Estimates, from a fitted model

Columns: ML-estimated thermal conductivity [W/(m K)]; ML-estimated Debye θ [K]; ML-estimated T_m [K]; ML-estimated hardness [GPa]
KTbW2O8: 2.85 317 1600 4.4
CoH4O4P4 (C2): 3.02 329 560 3.8
Na2Cd3(SeO3)4: 1.38 285 950 2.3
CrInP2: 8.0 318 1300 5.4
MnAsIr: 4.95 276 1400 5.5
Hg3SbS4Cl: 0.434 154 810 0.8
Ca0.01Eu0.99I2: 0.86 127 980 0.59
PbTe0.539Ba0.011Se0.35S0.1: 0.98 168 1200 0.48
Cd0.14Mn0.86Te: 1.66 172 1300 1.2
TbLuO3: 2.62 395 2500 8
Ag0.18Te0.82: 7.4 157 670 0.9
Sr0.999La0.001F2.001: 7.6 382 1800 1.4
Cu0.01Li0.19CdP2: 2.34 293 1000 4.5
P0.92Si0.08: 5.6 346 840 5.0
KGa3H2N4: 6.0 453 1300 7.0
Na3AlAs2: 1.67 266 1100 2.5
La2S4Te: 1.16 252 1500 2.6
LaTbS3: 1.45 286 1900 2.9
ZrK4Se4: 0.94 162 1100 0.9
LaAl0.42Si1.58 (I41/amd): 16.5 372 1700 4.8
Nb2PdS6 (C2/m): 12.6 266 1400 2.9
Cs9BaSi3F23: 0.66 195 880 1.5
Ti2CdO5: 3.65 495 1700 6.9
BaSrBiS3F: 0.78 231 1400 1.7
AgSb3 (Im-3): 11.7 176 650 1.9
CoDyS: 4.25 318 1800 5.4
Ca3GaAs3: 1.81 304 1600 3.9
Bi1.92Ho0.08Te3: 1.19 160 900 1.0
V3O: 12.3 519 2000 9
LiDySe2 (R-3m): 2.20 246 1700 2.0
Y0.6Ho1.4SO2: 6.7 401 2400 6.4
CoSbO: 6.3 411 1400 12